These calculated values have been blurred a little, so none is exact

Q: What does approximate r2SCAN give for the Sn interstitial [0] in θ-Al2O3?
A: The migration energy (along [0 1 0]) is 0.48 eV.

Task: estimate the approximate HSE06 result for Ti at a Si site paired with a C_i interstitial in 4H-SiC (P63mc).
Answer: neutral-state association energy 1.5 eV

Task: estimate the approximate HSE06 result for a complex of the Si-on-Hf substitution and Mg on the Hf sublattice at nearest-neighbour separation in monoclinic HfO2 (remark: the host may rearrange around Mg_Hf–Si_Hf(0)).
Answer: charge transition level (0/-2) below the conduction band minimum 3.9 eV

Q: What does approximate HSE06 give for silicon at a lanthanum site beside substitutional nitrogen on the oxygen sublattice in hexagonal La2O3?
A: The 0/-2 level below the conduction band minimum is 0.47 eV.

Q: What does approximate HSE06 give for a Ca_Zr substitution paired with Y on the Zr site in monoclinic ZrO2 (remark: the host may rearrange around Ca_Zr–Y_Zr(0); the host may rearrange around Ca_Zr(0); the host may rearrange around Y_Zr(+1))?
A: The binding energy for E_F pinned at the host's own trapped hole's level is 0.71 eV.

Q: What does approximate HSE06 give for the Zr_Si substitutional defect next to a single F atom replacing O in alpha-quartz SiO2?
A: The binding energy when E_F lies at the valence band's top is 0.79 eV.

Task: estimate the approximate HSE06 result for a complex of the V_Ge defect and the O interstitial at nearest-neighbour separation in diamond-cubic Ge (Fd-3m).
Answer: neutral binding energy 1.41 eV

Task: estimate the approximate HSE06 result for the 1NN complex of an extra O atom between lattice sites with Mg at a site normally held by Si in β-Si3N4 (remark: Mg_Si–O_i(+1) can rearrange into a lower defect; Mg_Si–O_i can rearrange into a lower defect).
Answer: charge-conserving binding energy for Mg_Si(0) + O_i(+1) → Mg_Si–O_i(+1) 1.58 eV